Surrogate-model predictions

[ML-estimated HSE06] zinc-blende BAs, substitutional Mn on the B sublattice paired with a Si atom occupying an As site (remark: shallow levels aren't counted): energy of the 0/-1 transition above the valence band top = 0.22 eV
[estimated HSE06] zinc-blende GaAs, I-on-As substitution as a nearest neighbour of I on the As sublattice (remark: shallow levels aren't counted): +2/0 level, VBM-referenced = 1.24 eV
[estimated HSE06] zinc-blende SiGe, B substituting for Si adjacent to the Zn-on-Ge substitution, an ordered alloy (remark: shallow levels aren't counted): -2/-3 thermodynamic level (from VBM) = 0.48 eV
[estimated HSE06] InGaZnO4 [P2/m], nearest-neighbour pair of substitutional Zr on the In site and a vacancy on the Zn sublattice, an ordered alloy: pair binding energy for a Fermi level at the valence band's top = -0.35 eV
[surrogate HSE06] 4H-SiC, nearest-neighbor pair of Ti at a C site and substitutional N on the C sublattice (remark: shallow levels aren't counted): ε(+1/0) − E_V = 2.65 eV
[estimated HSE06] wurtzite AlN [P63mc], Zn at a site normally held by Al next to a single Nb atom replacing Al (remark: shallow levels aren't counted): ε(0/-1) measured down from the conduction band edge = 1.18 eV
[surrogate HSE06] diamond-cubic Ge [Fd-3m], substitutional boron on the germanium sublattice paired with a chlorine atom at an interstitial site: neutral binding energy = 1.3 eV
[estimated HSE06] c-Si, Sn_Si substitutional defect in the first coordination shell of the Fe interstitial: binding energy (positive if they attract) (Sn_Si(0) + Fe_i(+1) → Sn_Si–Fe_i(+1)) = 0.04 eV
[ML-r2SCAN] rhombohedral YOF, B_Y–V_Y pair in the -3 charge state: activation energy for migration = 2.62 eV
[ML-estimated HSE06] α-Al2O3, Si on Al's site next to Si on Al's site (remark: shallow levels aren't counted): +2/0 level relative to the VBM = 6.29 eV
[ML-estimated HSE06] alpha-quartz SiO2 [P3221], Y_Si substitutional defect with the Se_O substitutional defect as its nearest neighbour (remark: shallow levels aren't counted): ε(0/-1) − E_V = 3.65 eV
[surrogate HSE06] HfZrO4 [Pc], Li_Zr-H_i complex, an ordered alloy (remark: shallow levels aren't counted): -2/-4 level below the conduction band minimum = 0.9 eV
[estimated r2SCAN] Sc2O3 [Ia-3], vacancy-mediated C diffusion, bixbyite, on O's site, paired with a vacancy of O, charge -2: migration barrier = 3.45 eV
[estimated HSE06] fluorite CaF2, complex of boron replacing a calcium atom and oxygen at a fluorine site: fixed-charge binding energy (q = +1) = 0.89 eV
[estimated r2SCAN] CoSi2 [Fm-3m], arsenic hopping via vacancies, fluorite-type, on Co's site, paired with a vacancy of Co: migration enthalpy = 2.78 eV
[ML-HSE06] bulk hexagonal BN, substitutional S on the N sublattice beside a La atom occupying a B site (remark: shallow levels aren't counted): location of ε(+2/+1) above the valence band edge = 0.55 eV
[ML-predicted hybrid DFT (HSE06)] C-type Y₂O₃, S-on-O substitution adjacent to interstitial vanadium (remark: shallow levels aren't counted): (7+/5+) charge transition level above the VBM = 0.29 eV
[estimated HSE06] zinc-blende AlAs, Zr on Al's site next to interstitial Li: binding energy (positive if they attract) (Zr_Al(-1) + Li_i(+1) → Zr_Al–Li_i(0)) = 0.71 eV
[ML-predicted HSE06] bulk 2H-MoS2, one O atom in an interstitial position paired with substitutional Ti on the Mo site at nearest-neighbour distance (remark: shallow levels aren't counted): position of the -1/-2 level above the VBM = 0.77 eV
[ML-predicted HSE06] ZnS [F-43m], Nb hopping via vacancies, zinc-blende, on Zn's site, paired with a vacancy of Zn, charge -1: rate-limiting migration barrier = 1.68 eV
[ML-r2SCAN] rock-salt MgO, Na_Mg with a neighbouring V_Mg [-3]: migration barrier = 2.12 eV
[estimated HSE06] zircon, ZrSiO4, nearest-neighbour pair of the O interstitial and B at a site normally held by Si: binding energy (positive if they attract) (between neutral defects) = 1.42 eV
[ML-estimated HSE06] polar orthorhombic HfO2 [Pca21], In_Hf substitution paired with Mo on the Hf site: binding energy (positive if they attract) (In_Hf(-1) + Mo_Hf(-1) → In_Hf–Mo_Hf(-2)) = -0.1 eV
[estimated HSE06] beta-Ga2O3 [C2/m], nearest-neighbor pair of the oxygen vacancy and niobium at a gallium site (remark: shallow levels aren't counted): +2/+1 level relative to the VBM = 2.63 eV
[surrogate HSE06] α-quartz GeO2 [P3121], H at an interstitial site and C on the O sublattice side by side: binding energy (positive if they attract) (C_O(-1) + H_i(+1) → C_O–H_i(0)) = 2.83 eV
[surrogate HSE06] rutile TiO2, Fe interstitial with charge +1: long-range migration barrier = 0.66 eV
[ML-estimated HSE06] monoclinic ZrO2, nearest-neighbour configuration of a single Re atom replacing Zr and the Se_O substitutional defect: energy gain upon Re_Zr(+3) + Se_O(+4) → Re_Zr–Se_O(+7) = -1.77 eV
[ML-HSE06] cuprite Cu2O, Sr on Cu's site next to interstitial Be (remark: shallow levels aren't counted): transition level above valence band (+2/+1) = 0.55 eV
[estimated HSE06] rutile SnO2, complex of Ca at a Sn site and a La atom occupying a Sn site: binding energy (positive if they attract) (Ca_Sn(0) + La_Sn(+1) → Ca_Sn–La_Sn(+1)) = 1.66 eV
[estimated HSE06] sphalerite-type CdTe, Al occupying one Cd site directly beside F occupying one Te site: association energy for Al_Cd(+1) + F_Te(+1) → Al_Cd–F_Te(+2) = -0.05 eV
[ML-HSE06] wurtzite GaN [P63mc], fluorine substituting for nitrogen next to tungsten at a gallium site (remark: shallow levels aren't counted): depth of the +1/0 level below the CBM = 0.33 eV
[estimated HSE06] zinc-blende ZnTe, Co at an interstitial site in the first coordination shell of substitutional Sr on the Zn site: fixed-charge binding energy for Sr_Zn(0) + Co_i(+1) → Sr_Zn–Co_i(+1) = 0.15 eV